Task: estimate the ML-r2SCAN result for non-crystalline W79Ti21 (remark: a learned potential made the glass).
Answer: material density 15.66 g/cm^3

Task: estimate the ML-r2SCAN result for a neutral Ga vacancy defect in K2Ba2GaGe2 (Cmce) (Ga-rich conditions).
Answer: E_form 0.92 eV

Task: estimate the ML model of the study of adsorption in HSE06 (starting from r2SCAN's structures) result for the (110) facet of Zr3C2Ni (I41md).
Answer: H adsorption energy (HSE06) -1.15 eV

Task: estimate the ML-r2SCAN result for FeCo6Ge3 (P21/m).
Answer: ωp 4.13 eV

Q: What does ML-r2SCAN give for amorphous SiO2/HfO2 with an oxide layer of 75% Sc and 25% Bi (remark: a learned potential made the glass; this method failed a lab check; the HfO2 is largely crystalline)?
A: The ΔVth is -0.307 V.

Q: What does ML-r2SCAN give for the (103) surface of CuPS3 (P42/mnm) (from the bulk band edges)?
A: The ionization energy is 5.49 eV.

Task: estimate the ML-r2SCAN result for Ag8Al8TeS15 (C2).
Answer: formation energy per atom -0.86 eV/atom

Q: What does ML-r2SCAN+rVV10 give for the (100) surface of Na2Mg6HgTe4Se4 (C2/m)?
A: The surface energy σ is 0.40 J m-2.

Task: estimate the ML-HSE06 + spin-orbit coupling result for the Al0.875Ga0.125As–Si0.25Ge0.75 heterointerface (substrate: InP(001)) (remark: this method failed a lab check).
Answer: valence band offset of Al0.875Ga0.125As with respect to Si0.25Ge0.75 -0.88 eV

Task: estimate the ML-r2SCAN+U+rVV10 result for CsCo2PdBr8 (R-3).
Answer: bulk modulus K 18.6 GPa

Q: What does ML-r2SCAN+rVV10 with HSE06 band edges give for substitutional N on the S site in Sb2OS2 (antimony oxysulfide) (P-1) (remark: further charges may be stable)?
A: The (0/-) defect level above the top of the valence band is 0.28 eV.

Q: What does ML-r2SCAN give for Ti20Se19 (P1)?
A: The bulk modulus K is 97 GPa.

Q: What does ML-r2SCAN give for SrCa5As4 (P-3m1)?
A: The hole mass is 0.47 m0.

Q: What does ML-r2SCAN give for ZrSn11O20 (P3)?
A: The average linear thermal expansion coefficient at 300 K is 5.4 ppm/K.

Task: estimate the ML-r2SCAN with HSE06 band edges result for a Ta5B6 contact on diamond(110) (remark: this method failed a lab check).
Answer: electron Schottky barrier 4.43 eV

Task: estimate the ML-HSE06 result for BeMgSn2P4 (I-42m).
Answer: predicted energy band gap 1.66 eV